According to ML-r2SCAN+rVV10, the Ga(010)/ML SnSe<sub>2</sub> junction has an unrelaxed W<sub>sep</sub> of 4.60 J m-2.

According to ML-r2SCAN+rVV10, the W(100)/ML ZrS<sub>3</sub> junction has an unrelaxed W<sub>sep</sub> of 5.89 J m-2.

At the ML-r2SCAN+rVV10 level, monolayer SnSe on Td-MoTe2 shows an unrelaxed W<sub>sep</sub> of 0.36 J m-2.

At the ML-r2SCAN+rVV10 level, the Cu<sub>3</sub>Au(111)/ML MoSe<sub>2</sub> junction shows an unrelaxed W<sub>sep</sub> of 0.79 J m-2.

According to ML-r2SCAN+rVV10, the Rh(110)/ML BiOI junction has an unrelaxed W<sub>sep</sub> of 1.05 J m-2.

According to ML-r2SCAN+rVV10, the AuAl<sub>2</sub>(111)/ML PtS<sub>2</sub> junction has an unrelaxed W<sub>sep</sub> of 1.14 J m-2.

At the ML-r2SCAN+rVV10 level, the Cu(100)/ML GeSe junction shows an unrelaxed W<sub>sep</sub> of 1.34 J m-2.

According to ML-r2SCAN+rVV10, the Re(0001)/ML antimonene junction has an unrelaxed W<sub>sep</sub> of 1.57 J m-2.

At the ML-r2SCAN+rVV10 level, the Pb(110)/ML MoTe<sub>2</sub> junction shows an unrelaxed W<sub>sep</sub> of 0.43 J m-2.

According to ML-r2SCAN+rVV10, the Pd(111)/ML α-In<sub>2</sub>Se<sub>3</sub> (octahedral In down) junction has an unrelaxed W<sub>sep</sub> of 1.64 J m-2.

According to ML-r2SCAN+rVV10, the Al(100)/ML GaS junction has an unrelaxed W<sub>sep</sub> of 0.27 J m-2.

At the ML-r2SCAN+rVV10 level, the Au(110)/ML SnSe<sub>2</sub> junction shows an unrelaxed W<sub>sep</sub> of 0.99 J m-2.